| Compound | Space group | System | Functional | Remark | Result |
|---|---|---|---|---|---|
| C12H11IN2S | P-1 | interstitial N | ML-HSE06 hybrid DFT | further charges may be stable | (0/-) thermodynamic transition level above the valence band edge 2.00 eV |
| Be$_{2}$B$_{2}$O$_{5}$ (012) | P2$_{1}$, No. 4 | from the bulk band edges | ML-HSE06 hybrid DFT | - | valence band maximum below the vacuum level 9.08 eV |